Predictions of a model fitted to DFT for possibly hypothetical materials (not simulated directly):

CaPdP (P-6m2)
functional: ML-DFT (r2SCAN)
plasma frequency: 5.25 eV

Ni5Ir3Pt3W (P-3m1)
functional: ML-DFT (r2SCAN)
plasma frequency: 4.43 eV

Y2FeAs (Amm2)
functional: ML-DFT (r2SCAN)
plasma frequency: 1.86 eV

Sc3Ag2Te6 (P42/mmc)
functional: ML-r2SCAN+rVV10
plasma frequency: 2.61 eV

Hf5Si3In (P63/mcm)
functional: ML-DFT (r2SCAN)
plasma frequency: 2.93 eV

Ge12GaSn3 (P4/mmm)
functional: ML-DFT (r2SCAN)
plasma frequency: 5.19 eV

SnMn2Rh (P4mm)
functional: ML-DFT (r2SCAN)
plasma frequency: 3.00 eV

Ca2Ni7Sn12Pt (Pbca)
functional: ML-DFT (r2SCAN)
plasma frequency: 3.40 eV

NbInZn (P4/nmm)
functional: ML-DFT (r2SCAN)
plasma frequency: 3.98 eV

Ti7Al2Cr2Co4Pd9 (P1)
functional: ML-DFT (r2SCAN)
plasma frequency: 2.06 eV

Mg3Pt12Bi (P4/mmm)
functional: ML-DFT (r2SCAN)
plasma frequency: 3.69 eV

RhPd2Be3 (P-3m1)
functional: ML-DFT (r2SCAN)
plasma frequency: 5.55 eV

Pd5Sn (Cmmm)
functional: ML-DFT (r2SCAN)
plasma frequency: 4.64 eV

Zr3Hf3Ir2 (R32)
functional: ML-DFT (r2SCAN)
plasma frequency: 3.02 eV

TiTaV4 (F-43m)
functional: ML-DFT (r2SCAN)
plasma frequency: 3.30 eV

Mg2Ga3CoCu2Sn4 (P2/m)
functional: ML-DFT (r2SCAN)
plasma frequency: 4.97 eV